Surrogate-model predictions

ML-DFT-HSE06 gives a beryllium substitutional on aluminum adjacent to a lanthanum substitutional on aluminum (Be_Al–La_Al) in wurtzite AlN (P63mc) an E_b (isolated defects minus complex) for E_F at the CBM of 0.33 eV.
ML-DFT-HSE06 gives a silver substitutional on hafnium adjacent to a nitrogen interstitial (Ag_Hf–N_i) in monoclinic HfO2 (P21/c) an E_b (isolated defects minus complex) for (Ag_Hf-N_i)[1-] formed from Ag_Hf[2-] + N_i[1+] of 2.53 eV.